* Ta₃N₂ (No. 166): ML-r²SCAN shear modulus 163 GPa